Estimates, from a fitted model

Columns: ML-estimated thermal conductivity λ [W/(m K)]; ML-estimated melting point [kelvin]; ML-estimated bulk modulus [GPa]; ML-estimated formation enthalpy [eV/at.]
HoSiBr7 = 0.69 571 12 -1.46
Rb4Zr3S16 = 1.34 1057 25 -1.26
KGe3I6Cl = 0.389 535 14 -0.60
La3TaO7 = 1.32 2482 120 -3.68
Yb2Fe2Sb3 = 1.94 1394 70 -0.62
Br4Pt [Pbca] = 1.48 486 15 -0.35
CsMgBi = 1.97 1022 18 -0.57
In1.96Cu0.04Se2.65 = 1.11 1107 32 -0.61
MgZn2.7Ni0.3Se4 [P-43m] = 3.13 1447 58 -0.93
Pd2.25Ni0.75Bi2Se2 = 9.5 910 76 -0.34
GaSnTe3 [P-3] = 0.75 847 29 -0.31
Co2O = 18.6 1550 160 -0.69
KAg5Se3 = 0.250 1079 42 -0.37
La4Yb6Sn6S27 = 0.88 1499 69 -1.58
B0.4Al0.6P = 33.7 1900 110 -0.56
CrSiS3 = 2.78 1261 40 -0.86